According to ML-hybrid DFT (HSE06), the (010) orthorhombic Ba2SnTe4 surface (space group Ama2, no. 40) (from the bulk band edges) has a VBM depth below vacuum of 4.49 eV. At the ML-DFT (r2SCAN) level, the (010) monoclinic GdYHfO5 surface (space group Cc, no. 9) (from the bulk band edges) shows a VBM depth below vacuum of 5.91 eV. According to ML-r2SCAN+rVV10, the (0001) trigonal B4P2PdO6F10 surface (space group P-3m1, no. 164) (from the bulk band edges) has a VBM depth below vacuum of 7.87 eV. According to ML-hybrid DFT (HSE06), the (102) tetragonal trirubidium phosphate surface (space group P-421c, no. 114) (from the bulk band edges) has a VBM depth below vacuum of 4.64 eV. At the ML-DFT (r2SCAN) level, the (201) tetragonal Ac3FeO7 surface (space group P-4b2, no. 117) (from the bulk band edges) shows a VBM depth below vacuum of 5.26 eV. According to ML-hybrid DFT (HSE06), the (100) tetragonal Y2Zn2SnO7 surface (space group P-421m, no. 113) (from the bulk band edges) has a VBM depth below vacuum of 6.87 eV. At the ML-hybrid DFT (HSE06) level, the (001) surface of LaAsSe (space group Pnma) (from the bulk band edges) shows a VBM depth below vacuum of 5.06 eV. According to ML-hybrid DFT (HSE06), the (001) tetragonal Ca2MgMoO6 surface (space group I4/m, no. 87) (from the bulk band edges) has a VBM depth below vacuum of 6.18 eV.